Estimates, from a fitted model

Table. ML-estimated band gap energy [eV].
BaSmCuSe3 (#63) is 1.9
KInI4 is 2.9
KInO2 (R-3m) is 3.9
Ni0.999Ag0.001Br is 1.4
Dy2Ti2S2O5 is 1.9
AgK0.05Rb1.95S4V (Fddd) is 1.8
Ca2Te6N15 is 2.2
SrIn2Se4 is 2.4
KB3As2S10 is 2.8
Mg0.3Mn0.7SiN2 (#33) is 3.6
Sr2LuNbO6 is 3.9
Bi2S0.3Te2.7 is 0.22
Yb(SbSe2)2 is 0.63
KSbSeO is 2.0
Ca0.09Sn0.91S is 1.2
K2ZnGe2Se6 is 2.2
Ga1.11Cu0.89S2.5 is 1.8
SrErCuTe2.55P0.45 is 1.1
Ge0.87Al0.13O2 (#136) is 5.0
Pr(InO2)3 is 3.1
InSbSe3 is 1.2
In2N3 is 1.2
La3CdCoS7 is 1.7
CeSbTe0.5S1.5Cl2 is 1.7
Cs3Bi0.57Sb1.43Br9 (#164) is 2.4
Se0.97Te0.03 is 1.8
Be0.8Sn0.2S is 2.4
CaGa2SiSe6 is 2.8
SrLa2ZnO5 (#140) is 4.8
MgY2K2S6 is 3.2
Ir2Se3 is 0.9
SnPb2O0.09Se2.91 is 0.13